Estimated by a model fitted to DFT

Task: estimate the ML-r2SCAN+rVV10 result for rhombohedral Bi₂Te₃(0001)/hexagonal Al₅C₃N(0001).
Answer: work of separation 0.4 J/m²

Q: What does ML-r2SCAN+rVV10 give for cubic Al(100)/hexagonal Ti(101̄1)?
A: The work of separation is 4 J/m².

Q: What does ML-r2SCAN+rVV10 give for Im-3m Ir3Ge7(110) on Pnma Cr3C2(101)?
A: The work of separation is 3.2 J/m².

Task: estimate the ML-r2SCAN+rVV10 result for Pm-3m LaSn3(110) on Pnma SrNbO3(100).
Answer: work of separation 1.3 J/m²